{"formula": "La–Hf–O–N glass (40.7 at.% La, 1.7 at.% Hf, 43.8 at.% O and 13.8 at.% N)", "xc": "ML-r2SCAN+rVV10", "remark": "a learned potential made the glass", "ρ [g cm⁻³]": 6.23}
{"formula": "GaN glass (atomic ratio Ga:N = 62:38, density 2.385 g/cm³)", "xc": "ML-r2SCAN+rVV10", "remark": "a learned potential made the glass", "formation energy per atom [eV per atom]": -0.28}
{"formula": "Sr₄CrTaO₈", "sg": "Cmmm", "case": "(131) face", "xc": "ML-r2SCAN+U", "E_vac − E_VBM [eV]": 3.71}
{"formula": "cubic TiRu (110) on orthorhombic GdGaO₃ (001)", "xc": "ML-r2SCAN+rVV10 with HSE06 band edges", "remark": "this method failed a lab check; 4f levels left out", "n-type Schottky barrier [eV]": 1.99}
{"formula": "Ba₂CdS₃", "sg": "Pnma", "xc": "ML-r2SCAN+rVV10", "α_V/3 at 300 K [10⁻⁶/K]": 14.3}
{"formula": "Rb₂Zn₂HF₅", "sg": "Cm", "xc": "ML-DFT-r2SCAN", "effective mass of holes [mₑ]": 2.84}
{"formula": "NaLiNi(VO4)F", "sg": "Pnma", "xc": "ML-r2SCAN+U", "effective mass of holes [mₑ]": 4.0}
{"formula": "Ca₂Zn₃In₅Sb₅Te₅", "sg": "Pc", "case": "(210) face", "xc": "ML-r2SCAN+rVV10", "E_vac − E_VBM [eV]": 4.82}
{"formula": "HfCrIn₂Ga₂S₈", "sg": "P3m1", "xc": "ML-DFT-r2SCAN", "incompressibility [GPa]": 32.5}
{"formula": "Tm₂MgCS₂", "sg": "P3̄m1", "xc": "ML-DFT-r2SCAN", "shear modulus [GPa]": 76}
{"formula": "RbKMnV₂O₇", "sg": "P4₂/mnm", "xc": "ML-r2SCAN+U", "shear modulus [GPa]": 16.6}
{"formula": "Mg₃SnO₅", "sg": "Cmcm", "xc": "ML-DFT-r2SCAN", "incompressibility [GPa]": 150}